# A fitted model's guesses (not calculations)

formula, space group, method, atomisation energy per atom [eV/atom]
Mg17Nb2Tl2Ni2, I4/mmm, ML-DFT-r2SCAN, 2.39